Machine-learning estimates, not calculations

I4/mmm NbGa3(001) on Pm-3m NbO(100) by ML-r2SCAN+rVV10 -> W_sep 3.5 J m⁻²
fcc Pd (110) on a tetragonal MnAl (001) substrate by ML-r2SCAN+rVV10 -> W_sep 4.8 J m⁻²